{"compound": "Na₂O₂", "space_group": "P6̄2m, hexagonal", "method": "ML-r2SCAN", "max. longitudinal piezo coefficient e [C/m²]": 0.2}
{"compound": "Ca₂ClNbO₈Se₂", "space_group": "P2₁, monoclinic", "method": "ML-r2SCAN", "max. longitudinal piezo coefficient e [C/m²]": 0.4}
{"compound": "AgBi₅O₁₅P₂Sr₂", "space_group": "R3c, rhombohedral", "method": "ML-r2SCAN", "max. longitudinal piezo coefficient e [C/m²]": 1.8}
{"compound": "Ag₂CdSeSnTe₃", "space_group": "Cm, monoclinic", "method": "ML-r²SCAN+rVV10 and r²SCAN", "max. longitudinal piezo coefficient e [C/m²]": 0.2}
{"compound": "AsCa₆P₃", "space_group": "R3, rhombohedral", "method": "ML-r²SCAN+rVV10 and r²SCAN", "max. longitudinal piezo coefficient e [C/m²]": 0.2}
{"compound": "ZrMo2Pt4Sb4", "space_group": "I-4", "method": "ML-r2SCAN", "max. longitudinal piezo coefficient e [C/m²]": 0.2}
{"compound": "Ba₄Bi₆Cl₂O₂₀S", "space_group": "P6̄2m, hexagonal", "method": "ML-r2SCAN", "max. longitudinal piezo coefficient e [C/m²]": 0.7}
{"compound": "AsBa₂CaP", "space_group": "Cmc2₁, orthorhombic", "method": "ML-r²SCAN+rVV10 and r²SCAN", "max. longitudinal piezo coefficient e [C/m²]": 0.3}
{"compound": "AlIn₃P₄", "space_group": "I4̄2m, tetragonal", "method": "ML-r2SCAN", "max. longitudinal piezo coefficient e [C/m²]": 0.0}
{"compound": "GaLaSe₆Zn₃", "space_group": "P6̄2c, hexagonal", "method": "ML-r2SCAN", "max. longitudinal piezo coefficient e [C/m²]": 0.1}
{"compound": "Ca₂N₃Nb", "space_group": "Cmc2₁, orthorhombic", "method": "ML-r2SCAN", "max. longitudinal piezo coefficient e [C/m²]": 1.7}
{"compound": "SSe₃TaTl₃", "space_group": "R3m, rhombohedral", "method": "ML-r²SCAN+rVV10 and r²SCAN", "max. longitudinal piezo coefficient e [C/m²]": 0.3}
{"compound": "AlBaHfLaO₆", "space_group": "F4̄3m, cubic", "method": "ML-r²SCAN and HSE06", "max. longitudinal piezo coefficient e [C/m²]": 0.8}
{"compound": "Cu8Fe2O5(AsO4)4", "space_group": "C2", "method": "ML-r²SCAN+U and HSE06", "max. longitudinal piezo coefficient e [C/m²]": 0.2}
{"compound": "AsBa₃BiO₁₂Pd", "space_group": "Pm, monoclinic", "method": "ML-r2SCAN", "max. longitudinal piezo coefficient e [C/m²]": 0.5}
{"compound": "AsCrSSi", "space_group": "P3m1, trigonal", "method": "ML-r²SCAN+rVV10 and r²SCAN", "max. longitudinal piezo coefficient e [C/m²]": 0.2}